Output of a DFT surrogate for known or invented materials (not calculations).

When Cd0.8125Mg0.1875S0.0625Te0.9375/In0.6875Ga0.3125As on CdTe(001) is calculated with ML-HSE06 + SOC (remark: this method failed a lab check), the electron barrier from Cd$_{0.8125}$Mg$_{0.1875}$S$_{0.0625}$Te$_{0.9375}$ into In$_{0.6875}$Ga$_{0.3125}$As is -1.23 eV.
When the zinc selenide/Si$_{1-x}$Ge$_x$ (x = 0.125) heterojunction on Si$_{0.375}$Ge$_{0.625}$(001) is calculated with ML-HSE06 + SOC (remark: this method failed a lab check), the electron barrier from ZnSe into Si$_{0.875}$Ge$_{0.125}$ is -0.49 eV.
We ran ML-HSE06 + SOC on the Si$_{0.5625}$Ge$_{0.3125}$Sn$_{0.125}$/Zn$_x$Cd$_{1-x}$S (x = 0.4375) heterojunction on Ge(110) (remark: this method failed a lab check) and found that its electron barrier from Si$_{0.5625}$Ge$_{0.3125}$Sn$_{0.125}$ into Zn$_{0.4375}$Cd$_{0.5625}$S is -0.16 eV.
We ran ML-HSE06 + SOC on the Si$_{1-x}$Ge$_x$ (x = 0.9375)/Si$_{1-x}$Ge$_x$ (x = 0.28125) heterojunction on Ge(001) (remark: this method failed a lab check) and found that its electron barrier from Si$_{0.0625}$Ge$_{0.9375}$ into Si$_{0.71875}$Ge$_{0.28125}$ is -0.57 eV.
When the In$_x$Ga$_{1-x}$P (x = 0.75)/AlAs$_{1-x}$Sb$_x$ (x = 0.5) heterojunction on AlP$_{0.75}$Sb$_{0.25}$(001) is calculated with ML-HSE06 + SOC (remark: this method failed a lab check), the electron barrier from In$_{0.75}$Ga$_{0.25}$P into AlAs$_{0.5}$Sb$_{0.5}$ is 0.10 eV.
When Al0.3125Ga0.6875Sb/In0.25Al0.75As on AlSb(110) is calculated with ML-HSE06 + SOC (remark: this method failed a lab check), the electron barrier from Al$_{0.3125}$Ga$_{0.6875}$Sb into In$_{0.25}$Al$_{0.75}$As is -0.51 eV.
When the indium arsenide/In$_x$Al$_{1-x}$P (x = 0.6875) heterojunction on GaSb(001) is calculated with ML-HSE06 + SOC (remark: this method failed a lab check), the electron barrier from InAs into In$_{0.6875}$Al$_{0.3125}$P is 0.81 eV.
When the AlAs$_{1-x}$Sb$_x$ (x = 0.0625)/Al$_{0.125}$Ga$_{0.875}$As$_{0.5}$P$_{0.5}$ heterojunction on InP(001) is calculated with ML-HSE06 + SOC (remark: this method failed a lab check), the electron barrier from AlAs$_{0.9375}$Sb$_{0.0625}$ into Al$_{0.125}$Ga$_{0.875}$As$_{0.5}$P$_{0.5}$ is -0.10 eV.
When Mg0.3125Zn0.6875O/Al0.875Ga0.125N on GaN(0001) is calculated with ML-HSE06 + SOC (remark: this method failed a lab check), the electron barrier from Mg$_{0.3125}$Zn$_{0.6875}$O into Al$_{0.875}$Ga$_{0.125}$N is 1.08 eV.
When the AlAs$_{1-x}$P$_x$ (x = 0.0625)/Al$_{0.25}$Ga$_{0.75}$As$_{0.75}$Sb$_{0.25}$ heterojunction on GaAs(001) is calculated with ML-HSE06 + SOC (remark: this method failed a lab check), the electron barrier from AlAs$_{0.9375}$P$_{0.0625}$ into Al$_{0.25}$Ga$_{0.75}$As$_{0.75}$Sb$_{0.25}$ is 0.20 eV.
We ran ML-HSE06 + SOC on the Al$_{0.375}$Ga$_{0.625}$As$_{0.75}$P$_{0.25}$/GaAs$_{1-x}$Sb$_x$ (x = 0.5) heterojunction on InP(110) (remark: this method failed a lab check) and found that its electron barrier from Al$_{0.375}$Ga$_{0.625}$As$_{0.75}$P$_{0.25}$ into GaAs$_{0.5}$Sb$_{0.5}$ is 0.02 eV.
We ran ML-HSE06 + SOC on In0.125Al0.1875Ga0.6875N/Al0.625Ga0.375N on ZnO(0001) (remark: this method failed a lab check) and found that its electron barrier from In$_{0.125}$Al$_{0.1875}$Ga$_{0.6875}$N into Al$_{0.625}$Ga$_{0.375}$N is 0.83 eV.
When the Al$_{0.625}$Ga$_{0.375}$As$_{0.9375}$P$_{0.0625}$/ZnS$_{0.75}$Se$_{0.0625}$Te$_{0.1875}$ heterojunction on GaAs(110) is calculated with ML-HSE06 + SOC (remark: this method failed a lab check), the electron barrier from Al$_{0.625}$Ga$_{0.375}$As$_{0.9375}$P$_{0.0625}$ into ZnS$_{0.75}$Se$_{0.0625}$Te$_{0.1875}$ is -0.34 eV.
When the In$_x$Ga$_{1-x}$As (x = 0.75)/AlAs$_{1-x}$Sb$_x$ (x = 0.625) heterojunction on InAs(110) is calculated with ML-HSE06 + SOC (remark: this method failed a lab check), the electron barrier from In$_{0.75}$Ga$_{0.25}$As into AlAs$_{0.375}$Sb$_{0.625}$ is 1.32 eV.
When the Hg$_{0.1875}$Cd$_{0.8125}$S$_{0.875}$Se$_{0.125}$/Hg$_x$Cd$_{1-x}$S (x = 0.0625) heterojunction on Ge(110) is calculated with ML-HSE06 + SOC (remark: this method failed a lab check), the electron barrier from Hg$_{0.1875}$Cd$_{0.8125}$S$_{0.875}$Se$_{0.125}$ into Hg$_{0.0625}$Cd$_{0.9375}$S is 0.16 eV.
We ran ML-HSE06 + SOC on the AlAs$_{1-x}$P$_x$ (x = 0.375)/In$_x$Al$_{1-x}$As (x = 0.5625) heterojunction on GaAs(001) (remark: this method failed a lab check) and found that its electron barrier from AlAs$_{0.625}$P$_{0.375}$ into In$_{0.5625}$Al$_{0.4375}$As is 0.08 eV.